LaCuSnS3 (Pnma) / ML-HSE06 with spin-orbit coupling where it matters, over all directions / conduction-band effective mass: 0.82 m_e
amorphous La40Ba37Al23 oxide / ML-r²SCAN+rVV10 (remark: a learned potential made the glass) / mass density: 5.38 g/cc
Ta<sub>19.2</sub>La<sub>8.2</sub>Zr<sub>4.1</sub>O<sub>68.5</sub> glass / ML-r²SCAN (remark: a learned potential made the glass) / static dielectric constant: 20.7
defect chalcopyrite ZnIn<sub>2</sub>Se<sub>4</sub>, (110) face / ML-r²SCAN+rVV10 / surface energy σ: 0.67 J/m^2
Ba2 F2 Mn2 O1 Te2 (Pc) / ML-r²SCAN / bulk modulus B: 48.3 GPa
Y2ThHfO7 (Cmcm) / ML-r²SCAN+rVV10 / modulus of rigidity (G): 89 GPa
ZrTe(10-11) (P-6m2) on a SrCuAs(10-10) (P6<sub>3</sub>/mmc) substrate / ML-r²SCAN+rVV10 (remark: this method failed a lab check) / work per unit area to separate the interface into two free surfaces: 1.48 J/m^2
Ni2 Zr1 (I4/mmm), (001) face / ML-r²SCAN+rVV10 / work function Φ: 4.72 eV
β-AlIn<sub>x</sub>Ga<sub>1−x</sub>O<sub>3</sub> (x = 0.25)–β-Al<sub>1.5</sub>In<sub>0.25</sub>Ga<sub>0.25</sub>O<sub>3</sub> heterointerface, strained to β-Al<sub>1.5</sub>In<sub>0.25</sub>Ga<sub>0.25</sub>O<sub>3</sub> (010) / an ML model of a dielectric-dependent hybrid + SOC (remark: this method failed a lab check) / band offset VBM(first layer) − VBM(second layer): 0.14 eV
Na1 O3 V1 (R-3c) / ML-r²SCANh / ε<sub>s</sub>: 22.8
Ge1 K2 Rh2 (C2/c), V<sub>Ge</sub><sup>0</sup>, Ge-rich conditions / ML-r²SCAN+rVV10 / energy of formation: 3.20 eV
Nb(110)/1L HfSe<sub>2</sub> contact / ML-r²SCAN+rVV10 / unrelaxed work of adhesion: 1.80 J/m^2
Ca1 O3 Ti1 (P2<sub>1</sub>/c), (10-1) face, from the bulk band edges / ML-HSE06 / E<sub>vac</sub> − E<sub>VBM</sub>: 7.52 eV
C (P6<sub>3</sub>/mmc), Te as a dilute alloying solute / ML-r²SCAN+rVV10 / solution enthalpy referenced to the pure solute element: 7.35 eV
amorphous Al73Sc14Si13 oxide / ML-r²SCAN (remark: a learned potential made the glass) / formation energy: -3.17 eV atom⁻¹
Fe3 Li3 Mg2 Mn4 O16 (C2/m) / ML-r²SCAN+U / bulk modulus B: 141 GPa
N19 Nb12 V3 Zr3 (Pmmm) / ML-r²SCAN / free-carrier plasma frequency: 2.90 eV
TaCu (P4/nmm) / ML-r²SCAN, quasi-harmonic to first order / r²SCAN orientation-averaged coefficient of linear thermal expansion at 300 K: 8.6 ppm/°C
GaN covered by a-Ta<sub>0.6</sub>Ge<sub>0.4</sub>O<sub>1.67</sub>N<sub>0.42</sub> / ML-r²SCAN with hybrid band edges (remark: a learned potential made the glass; this method failed a lab check) / band offset CBM(insulator) − CBM(semiconductor): 1.07 eV
Li2 Nb1 O6 P1 (Pna2<sub>1</sub>) / ML-r²SCAN / bulk modulus B: 81 GPa
F12 Ni2 Sn2 Zn1 (R-3), (0001) face / ML-r²SCAN / surface energy σ: 0.22 J/m^2
Re(0001) bonded to Si<sub>3</sub>N<sub>4</sub>(0001) (β-silicon nitride type) / ML-r²SCAN+rVV10 with HSE06 band edges / Schottky barrier Φ<sub>n</sub>: 3.82 eV
Au2 Nb3 V3 (P-4m2) / ML-HSE06 / predicted electronic band gap: 0.00 eV
MnFe15B32 (Pm) / ML-r²SCAN, quasi-harmonic to first order / r²SCAN orientation-averaged coefficient of linear thermal expansion at 300 K: 6.4 ppm/°C
Ge1 Mn1 O3 (R-3), V<sub>Ge</sub><sup>0</sup>, Ge-rich conditions / ML-r²SCAN / energy of formation: 6.38 eV
AgCoO<sub>2</sub>(0001) (P6<sub>3</sub>/mmc) covered by Nb<sub>2</sub>B<sub>3</sub>(010) (Cmcm) / ML-r²SCAN+rVV10 with HSE06 band edges (remark: this method failed a lab check) / Schottky barrier Φ<sub>n</sub>: 1.32 eV
Ac1 F13 In1 Na6 Se1 (P4/nmm) / ML-r²SCAN / conduction-band effective mass: 7.5 m_e
InGaAs<sub>2</sub>(100) (P-4m2) [zincblende (110)] covered by Ir<sub>4</sub>Si<sub>5</sub>(001) (P2<sub>1</sub>/m) / ML-r²SCAN+rVV10 with HSE06 band edges (remark: this method failed a lab check) / Schottky barrier Φ<sub>n</sub>: 0.15 eV
P4 Sr3 (Fdd2), Se<sub>P</sub> / ML-r²SCAN+rVV10 with HSE06 band edges (remark: further charges may be stable) / (+/0) donor level above the valence band: 0.59 eV
Co3 P1 W2 (P6<sub>3</sub>/mmc), (10-12) face / ML-r²SCAN / surface energy σ: 2.93 J/m^2
Si<sub>3</sub>N<sub>4</sub>(10-10) (P31c) deposited on PoO<sub>2</sub>(110) (Fm-3m) / ML-r²SCAN+rVV10 with HSE06 band edges / band offset VBM(film) − VBM(substrate): 0.93 eV
Ga2Fe2I9F3 (Imm2) / ML-r²SCAN+rVV10 / modulus of rigidity (G): 6.6 GPa